According to ML-RPBE, La6PdAg5(010) surface (Cmmm) has an E_ad of N using RPBE of -1.39 eV.

At the ML-DFT-HSE06 level, Cs4HgAs2(011) surface (Pmna) (from the bulk band edges) shows an ionization potential (IP) of 2.19 eV.

According to ML-r²SCAN+rVV10, bixbyite-type In2O3 (110) with a CuZn (110) overlayer (remark: this method failed a lab check) has a work of separation of 1.52 J m-2.

According to ML-r²SCAN+rVV10, Rb3Ac3NpS8(12-32) surface (R-3m) has a surface formation energy of 0.56 J m-2.

According to ML-DFT-r2SCAN, MgIn4Ge4Sn5As6 (Pnma) has an estimated E_gap of 0.04 eV.

At the ML-r²SCAN+rVV10 level, amorphous Ga20Te69Se11 (at.%) (remark: a learned potential made the glass) shows an energy of formation from the elements of -0.13 eV per atom.

According to ML-DD-r²SCANH, LuTmO3 (Pnma) (remark: 4f levels left out) has an estimated E_gap of 7.27 eV.

According to ML-r²SCAN+rVV10, silicon-carbon-hydrogen glass (24 at.% Si, 45 at.% C and 31 at.% H, 2.647 g/cc) (remark: a learned potential made the glass) has an elastic modulus of 254 GPa.

At the ML-DFT-r2SCAN level, RbLuBeF6 (P21/m) shows a ΔE_f of -3.85 eV per atom.

According to ML-DFT-r2SCAN, RbHfAgN2 (Pbam) has an optical dielectric constant calculated with r2SCAN of 6.01.

At the ML-DFT-r2SCAN level, Y2Ni5Si4(001) surface (Fmmm) shows a surface formation energy of 1.74 J m-2.

At the ML-r²SCAN+rVV10 level, Cs6ZnAs2Te (R-3m) shows an average electron effective mass of 0.34 mₑ.